These calculated values have been blurred a little, so none is exact

| Crystal | Symmetry | System | Functional | Remark | Result |
|---|---|---|---|---|---|
| In2O3 | Ia-3 | Ge migration by the interstitial mechanism, bixbyite, charge +4 | approximate DFT (r2SCAN) | r2SCAN's barrier changed by -0.67 eV from the smaller supercell to the larger, so it may not be converged in the cell's size | 3D migration energy barrier Em 1.03 eV |
| BN | P63/mmc | Ta migration by the interstitial mechanism, hexagonal, charge +2, unpaired electrons: 3 | approximate DFT (r2SCAN) | - | energy barrier for migration within the (0 0 1) plane 0.98 eV |